Surrogate-model predictions

rutile RuO2 (101)/hexagonal NbSe2 (0001) interface; ML-predicted r2SCAN+rVV10; work of separation 0.45 J/m²